Input parameters for ZnCuGeO3: ML-estimated fundamental band gap = 2.55 electron volts
Input parameters for lutetium praseodymium vanadium oxide (Lu0.16Pr0.84VO4): ML-estimated fundamental band gap = 2.75 electron volts